Estimated by a model fitted to DFT

Formula & Space group & System & Functional & Result \\
\hline
monoclinic HfO2 & - & Cu_i defect adjacent to the Ta_Hf substitutional defect & ML-HSE06 & binding energy for Ta_Hf(0) + Cu_i(+1) → Ta_Hf–Cu_i(+1) 0.34 eV \\
α-quartz SiO2 & - & F at an interstitial site and an extra K atom between lattice sites side by side & ML-predicted HSE06 & complex binding energy for total charge -2 -0.13 eV \\
c-Si & - & Ni atom at an interstitial site next to an extra, interstitial Si atom & ML-estimated HSE06 & charge-conserving binding energy for Ni_i(0) + Si_i(-1) → Ni_i–Si_i(-1) 0.84 eV \\
zinc-blende SiGe & - & Ag on Si's site next to Al on Si's site, an ordered alloy & ML-HSE06 & binding energy associated with Ag_Si(-1) + Al_Si(-1) → Ag_Si–Al_Si(-2) -0.15 eV \\
HfZrO4 & Pc & nearest-neighbour configuration of a vacant Zr site and the Se_O substitutional defect, an ordered alloy & surrogate HSE06 & reaction energy gain for Se_O(+2) + v_Zr(0) → Se_O–v_Zr(+2) 5.81 eV \\
zinc-blende GaAs & - & As on the Ga site paired with a vacancy on the As site & surrogate HSE06 & charge-conserving binding energy for As_Ga(0) + v_As(+1) → As_Ga–v_As(+1) 1.67 eV \\
monoclinic ZrO2 & - & complex of Lu on the Zr site and an extra, interstitial O atom & ML-predicted HSE06 & binding energy when E_F lies at the host's own trapped hole's level 0.58 eV \\
InGaZnO4 & P2/m & P_In-Sn_Zn complex, an ordered alloy & surrogate HSE06 & fixed-charge binding energy for P_In(+2) + Sn_Zn(+2) → P_In–Sn_Zn(+4) -0.86 eV \\
θ-Al2O3 & C2/m & P occupying one Al site in the first coordination shell of a single Na atom replacing Al & estimated HSE06 & defect-pair binding energy for Na_Al(0) + P_Al(+2) → Na_Al–P_Al(+2) 0.7 eV \\
zinc-blende GaP & - & 1NN complex of the V_P defect with one Fe atom in an interstitial position & estimated HSE06 & binding energy (positive if they attract) (v_P(+1) + Fe_i(+1) → v_P–Fe_i(+2)) 0.49 eV \\
diamond-cubic Ge & Fd-3m & Te_Ge-V_Ge complex & estimated HSE06 & defect-pair binding energy for Te_Ge(+2) + v_Ge(-1) → Te_Ge–v_Ge(+1) 1.75 eV \\
4H-SiC & P63mc & interstitial Na beside B replacing a Si atom & surrogate HSE06 & complex binding energy for total charge 0 0.93 eV \\
cubic BN & - & Si_B-W_B pair & surrogate HSE06 & binding energy (positive if they attract) (Si_B(0) + W_B(-1) → Si_B–W_B(-1)) 1.65 eV \\
monoclinic Ga2O3 & - & Be atom at an interstitial site beside a Be atom occupying a Ga site & ML-predicted HSE06 & binding energy (positive if they attract) (Be_Ga(0) + Be_i(+2) → Be_Ga–Be_i(+2)) 0.66 eV \\
hafnon, HfSiO4 & - & one Nb atom in place of a host Hf atom with the N-on-O substitution as its nearest neighbour & ML-predicted HSE06 & stabilization energy of the pair in N_O(0) + Nb_Hf(+1) → N_O–Nb_Hf(+1) 0.29 eV \\
wurtzite GaN & - & Zr replacing a Ga atom paired with a F interstitial & ML-estimated HSE06 & binding energy of the +1 complex 0.6 eV \\
magnesium oxide & - & complex formed by a Na-on-Mg substitution and vanadium at an interstitial site & estimated DFT-HSE06 & association energy ((Na_Mg–vanadiumᵢ)⁰ formed from Na_Mg⁻¹ + vanadiumᵢ⁺¹, positive if bound) 0.7 eV \\
β-Si3N4 & P63/m & Hf substituting for Si next to a vacant Si site & surrogate HSE06 & binding energy at E_F = the valence band's top 1.46 eV \\
bixbyite In2O3 & - & beryllium on the indium site paired with calcium at an indium site & estimated HSE06 & binding energy (positive if they attract) (between neutral defects) 1.34 eV \\
hexagonal La2O3 & P-3m1 & B_La-Li_i pair & ML-HSE06 & fixed-charge binding energy for B_La(0) + Li_i(+1) → B_La–Li_i(+1) 0.69 eV \\
rhombohedral LaAlO3 & - & single Mo atom replacing La as a nearest neighbour of a single Ga atom replacing Al & estimated HSE06 & binding energy (positive if they attract) (between neutral defects) 0.05 eV \\
cubic BAs & F-43m & Si_As-Zn_B complex & ML-predicted HSE06 & neutral-state association energy 1.11 eV \\
zinc-blende InP & F-43m & one B atom in place of a host In atom adjacent to a single Ga atom replacing In & surrogate HSE06 & binding energy (positive if they attract) (Fermi level at mid-gap) -0.08 eV \\
C & Fd-3m & nearest-neighbor pair of a Ni_i interstitial and substitutional Zn on the C sublattice & estimated HSE06 & binding energy evaluated at mid-gap 3.29 eV \\